| Compound | Method | Remark | E_c − E_F at the interface [eV] |
|---|---|---|---|
| Pm-3n Cr3Si(110) on R-3m Sb4Sn3(01-15) | ML-r2SCAN+rVV10 with HSE06 band edges | this method failed a lab check | 0.3 |